Estimated by a model fitted to DFT

Task: estimate the surrogate r²SCAN+rVV10 result for Sn(100) on Ta2Si(112) (CuAl2 structure) (remark: this method has passed no lab check, and failed one on pairs that react).
Answer: work of separation W_sep 2.37 J/m2

Q: What does surrogate r²SCAN+rVV10 give for a cubic GeTe(100)/orthorhombic LaYO3(100) junction?
A: The work of separation W_sep is 0.81 J/m2.

Q: What does surrogate r²SCAN+rVV10 give for a cubic Nb(111)/trigonal PdTe2(0001) junction?
A: The work of separation W_sep is 2.92 J/m2.

Q: What does surrogate r²SCAN+rVV10 give for P-3m1 CaZn2P2(0001) on P63/mmc GaS(0001)?
A: The work of separation W_sep is 0.27 J/m2.